Predictions of a model fitted to DFT.

We ran ML-r2SCAN on the (001) surface of CaRuPdGe2 in I-4m2 and found that its surface energy σ is 1.05 J/m^2.
When HgNbO₃ in P4₁2₁2, No. 92 is calculated with ML-r2SCAN, the electron effective mass is 1.64 m_e.